Surrogate-model predictions

compound & method & remark & result \\
\hline
F-43m CuI(110) on P3121 BaZnO2(0001) & estimated r2SCAN+rVV10 & - & work of interfacial separation 0.54 J/m2 \\
I-4 Ni3P(101) on P63/mmc Na3P(10-10) & estimated r2SCAN+rVV10 & this method failed a lab check: work of separation & work of interfacial separation 1.45 J/m2 \\
P63/mmc Ti2InN(10-10) on P63/mmc NbSe2(0001) & estimated r2SCAN+rVV10 & - & work of interfacial separation 1.38 J/m2 \\
hexagonal Zr₅Si₃(101̄0)/D03 Fe₃Si(110) stack & estimated r2SCAN+rVV10 & - & work of interfacial separation 3.72 J/m2 \\
rhombohedral Ti₂O₃(112̄0)/cubic Ir(100) stack & estimated r2SCAN+rVV10 & - & work of interfacial separation 3.12 J/m2 \\
hexagonal Tb(101̄0)/hexagonal BaAg₅(101̄0) stack & estimated r2SCAN+rVV10 & - & work of interfacial separation 2.28 J/m2 \\
Im-3m K(100) on R-3 La4Ti3O12(10-14) & estimated r2SCAN+rVV10 & this method failed a lab check: work of separation & work of interfacial separation 0.7 J/m2 \\
hexagonal Zn(0001)/cubic BeS(110) stack & estimated r2SCAN+rVV10 & this method failed a lab check: work of separation & work of interfacial separation 0.33 J/m2 \\
P-31c Ti3O(10-11) on Pcca BiGaO3(001) & estimated r2SCAN+rVV10 & this method failed a lab check: work of separation & work of interfacial separation 3.06 J/m2 \\
C2/m Ni3Sn4(100) on Pm-3m Cu3Au(100) & estimated r2SCAN+rVV10 & - & work of interfacial separation 2.93 J/m2 \\
Sr(001) on Ta-ended TaN(0001) (ε-TaN structure) & estimated r2SCAN+rVV10 & this method has passed no lab check, and failed one on pairs that react & work of separation (WoS) 2.64 J/m2 \\
hexagonal Cr₂AlC(0001)/cubic Cu₃VS₄(110) stack & estimated r2SCAN+rVV10 & this method failed a lab check: work of separation & work of interfacial separation 2.77 J/m2 \\
fcc Pt(111)/rhombohedral SrSn₂As₂(0001) stack & estimated r2SCAN+rVV10 & - & work of interfacial separation 2.17 J/m2 \\
cubic La(111)/cubic LaMg(110) stack & estimated r2SCAN+rVV10 & - & work of interfacial separation 1.69 J/m2 \\
Ca(001) in contact with Ga₂O₃(112̄0) (corundum type) & estimated r2SCAN+rVV10 & this method failed a lab check: a work of adhesion's change between two substrates & work of separation (WoS) 2.45 J/m2 \\
Ag(111) in contact with TiAl-terminated antiperovskite-type Ti₃AlC(001) & estimated r2SCAN+rVV10 & this method has passed no lab check, and failed one on pairs that react & work of separation (WoS) 2.37 J/m2 \\